ML estimates for possibly hypothetical materials (not first-principles results)

Formula & Functional & Remark & Result \\
\hline
Pt alloyed with Al (T = 600 K) & ML-r²SCAN & - & free energy of grain boundary segregation 0.0 eV \\
In$_{0.25}$Ga$_{0.75}$Sb/In$_{0.0625}$Al$_{0.9375}$Sb heterojunction, coherently strained to (001)-oriented AlSb & ML-HSE06 + spin-orbit coupling & this method failed a lab check & conduction band lineup (second layer measured from the first layer) 0.7 eV \\